1. NaGe2PbS7 (space group Cc): ML-r²SCAN bulk modulus B 19.2 GPa
2. amorphous Si0.9Al0.1O1.95 on SiGe: ML-r²SCAN with hybrid band edges (remark: a learned potential made the glass; this method failed a lab check) conduction-band offset ΔE_c (insulator minus the semiconductor) 3.57 eV
3. Cu(001) on YTaO4(010) (M′-fergusonite structure): ML-r²SCAN+rVV10 with HSE06 band edges electron barrier height 1.03 eV
4. Cmcm ZrSi2(010) on P-3m1 ZrSe2(0001): ML-r²SCAN+rVV10 with HSE06 band edges (remark: this method failed a lab check) electron barrier height 0.11 eV
5. Hg7Be7Se10S4 (space group P3): ML-r²SCAN bulk modulus B 63 GPa
6. PdTe2/HfS2 monolayer junction: ML-r²SCAN+rVV10 energy per unit area to separate the interface into unrelaxed slabs 0.24 J/m2
7. orthorhombic Bi1 Na1 S2 (space group Fdd2, No. 43), (101)-oriented surface: ML-r²SCAN+rVV10 ionization potential (IP) 5.01 eV
8. a-La0.6Nd0.4O1.09N0.27 on a GaN substrate: ML-r²SCAN with hybrid band edges (remark: a learned potential made the glass; this method failed a lab check; 4f levels left out) conduction-band offset ΔE_c (insulator minus the semiconductor) 0.79 eV
9. monoclinic Bi1 O4 Sb1 (space group C2/c, No. 15), indium dopant on a bismuth site, in the growth that favours it most: ML-r²SCAN with HSE06 band edges (remark: further charges may be stable) midgap formation energy 1.40 eV
10. cubic HfN (100) covered by rhombohedral Ba3Nb2O8 (01-12): ML-r²SCAN+rVV10 (remark: this method failed a lab check) work of interfacial separation 1.27 J/m2
11. a-As7Ga8Se66Te19: ML-r²SCAN+D3 (remark: a learned potential made the glass) ΔE_form -0.05 eV/atom
12. a-SiO2 with a TaHf metal gate: ML-r²SCAN (remark: a learned potential made the glass; this method failed a lab check) gate electrode EWF 3.80 eV
13. a-Fe26In60N14 (ρ = 1.798 g/cm³): ML-r²SCAN+rVV10 (remark: a learned potential made the glass) per-atom formation energy 0.21 eV/atom
14. tetragonal Cu2ZnSnS4 (100) covered by tetragonal SnO2 (110): ML-r²SCAN+rVV10 (remark: this method failed a lab check) work of interfacial separation 1.22 J/m2
15. Mn (space group I-43m), dilute Ir solute: ML-r²SCAN solution energy relative to the elemental solute -1.19 eV
16. tetragonal Ir15 Pd4 Zn1 Zr4 (space group P4/mmm, No. 123): ML-r²SCAN bulk modulus B 273 GPa
17. monoclinic Ca2 S3 Zn1 (space group Cc, No. 9): ML-r²SCAN+rVV10 predicted E_g 3.23 eV
18. BaY6Al3Co7Au2 (space group P1): ML-r²SCAN bulk modulus B 69 GPa
19. triclinic Cs3 Li1 Na2 S9 Zr3 (space group P-1, No. 2): ML-r²SCAN+rVV10 modulus of elasticity in shear 18.4 GPa
20. orthorhombic AgInS2, fluorine dopant on a sulfur site, in the growth that favours it most: ML-r²SCAN with HSE06 band edges (remark: further charges may be stable) midgap formation energy 0.80 eV
21. Dy(IO3)3 (space group P21/c), O vacancy: ML-DD-RSH-CAM (remark: further charges may be stable; 4f levels left out) (+1/0) CTL above the VBM 3.02 eV
22. orthorhombic F3 La1 (space group Pnma, No. 62), strontium dopant on a lanthanum site: ML-r²SCAN with HSE06 band edges (remark: further charges may be stable) (0/−1) CTL above the VBM 2.14 eV
23. tetragonal Ge4 Mg1 Mn1 (space group I4/mcm, No. 140): ML-r²SCAN bulk modulus B 66 GPa
24. largely disordered Tl3Ir on amorphous HfO2: ML-r²SCAN (remark: a learned potential made the glass; this method failed a lab check) gate electrode EWF 3.98 eV